About these data: all values are estimated by a machine-learned model of the named method and are neither calculated nor measured. Some random noise has been added.

This section concerns a vacant site bordered by three S and one As in substitutional positions in diamond cubic Si (Fd-3m) (remark: all defects neutral), whose total vacancy-dopant binding energy in ML-predicted HSE is 10.3 eV.
For reference, the ML-predicted HSE binding energy (positive if they attract) (between neutral defects) for Ag incorporated on the Ge sublattice adjacent to Fe incorporated on the Si sublattice in zinc-blende SiGe (compositionally ordered alloy) is 0.0 eV.
The trapping energy (energy released when the neutral cluster binds one more neutral interstitial) for interstitial platinum attached to a cluster of four Bi substituted next to a vacancy in α-germanium, according to ML-predicted HSE, is about 0.6 eV.
As for Cd on Si's site next to Zn on Si's site in diamond cubic Si (Fd-3m), the binding energy (neutral defects, > 0 is attractive) with ML-predicted HSE comes out at 1.8 eV.
At the ML-predicted HSE level, the cumulative binding energy for the Mg2TeV cluster in diamond cubic Si (No. 227) (remark: all defects neutral) is 6.80 eV.
For a system consisting of an extra tungsten atom between lattice sites added to a cluster of four Te substituted next to a vacancy in Si, the ML-predicted HSE interstitial trapping energy (energy before capture minus energy after, neutral charge states throughout) is 0.1 eV.
The ML-predicted HSE prediction for the binding energy of the complex (neutral defects, positive if bound) of La on Ge's site next to Y on Si's site in zinc-blende SiGe (F-43m, an ordered alloy) is about 2.11 eV.
Evaluating the complex binding energy (energy released on pairing) for neutral defects for the carbon-strontium pair (C_i–Sr_Ge) in zinc-blende Si0.5Ge0.5 (#216, an ordered alloy) with ML-predicted HSE gives about 1.9 eV.
With ML-predicted HSE, the pairing energy for neutral pair from neutral constituents (energy released on pairing) for Mg on Ge's site next to Pd on Ge's site in diamond-cubic Ge (Fd-3m) is 1.6 eV.
The ML-predicted HSE binding energy (isolated defects minus complex) for neutral pair from neutral constituents for Li on Si's site next to Li on Si's site in diamond cubic Si (Fd-3m) is about 2.2 eV.
